Output of a DFT surrogate for known or invented materials:

ML-r2SCAN with HSE06 band edges run on lithium oxide (Li2O) [Pn-3m, #224], Co substituting for Li (Co_Li) (remark: further charges may be stable) finished: transition level above valence band (+1/0) = 3.6 eV
ML-r2SCAN and r2SCAN+rVV10 run on Cs5Mo2S4Cl9 [Immm] finished: static dielectric constant = 5.5
ML-r2SCAN+rVV10 with HSE06 band edges run on film of hexagonal InN (10-10) on B3 AlSb (111)A, fit 2 finished: valence offset (film less substrate) = -0.9 eV
ML-r²SCAN run on Pt [Fm-3m, #225], isolated P solute atom finished: heat of solution from its element = 0.4 eV